Machine-learning estimates, not calculations

When Ce(111) on CaO(001) (rock salt structure) is calculated with ML-estimated r2SCAN+rVV10 (remark: this method failed a lab check: a work of adhesion's change between two substrates), the work of separation W_sep is 1.01 J/m2.